Sn3NiSc2 (C2/c) by ML-r²SCAN → absorption of a small sphere in water (700 to 1350 nm) 4.51 μm²/μm³
Mn2MgC (P6_3/mmc) by ML-r²SCAN → absorption of a small sphere in water (700 to 1350 nm) 5.66 μm²/μm³
AuLaSi3 (I4mm) by ML-r²SCAN → absorption of a small sphere in water (700 to 1350 nm) 4.35 μm²/μm³
NbZn2 (P63/mmc) by ML-r²SCAN → absorption of a small sphere in water (700 to 1350 nm) 4.38 μm²/μm³
Y2CuTe3 (P-1) by ML-r²SCAN → absorption of a small sphere in water (700 to 1350 nm) 5.48 μm²/μm³
NiCuAsGa (P4mm) by ML-r²SCAN → absorption of a small sphere in water (700 to 1350 nm) 4.82 μm²/μm³
LaRuInH2 (P63/mmc) by ML-r²SCAN → absorption of a small sphere in water (700 to 1350 nm) 6.37 μm²/μm³
In2PdRh3La2 (P3m1) by ML-r²SCAN → absorption of a small sphere in water (700 to 1350 nm) 5.87 μm²/μm³